ML estimates for known or invented materials (not first-principles results).

Q: What does ML-HSE06 + spin-orbit coupling give for the Ga0.8125Al0.1875N/Al0.9375In0.0625N heterojunction (substrate: AlN(10−10)) (remark: this method failed a lab check)?
A: The hole barrier from the first layer into the second is 0.59 eV.